Surrogate-model predictions

Formula  Theory  Remark  Ideal work of separation (W_sep) [J/m^2]
Ti5Si3 (0001)/Nb3Pt (111) interface  ML-predicted r2SCAN+rVV10  -  4.79
Cu (110)/CuAlSe2 (110) interface  ML-predicted r2SCAN+rVV10  this method failed a lab check: work of separation  1.31
MnGa (001)/TiO2 (101) (P42/mnm) interface  ML-predicted r2SCAN+rVV10  this method failed a lab check: work of separation  2.06
La2BiO2 (101)/Pd (110) interface  ML-predicted r2SCAN+rVV10  -  2.74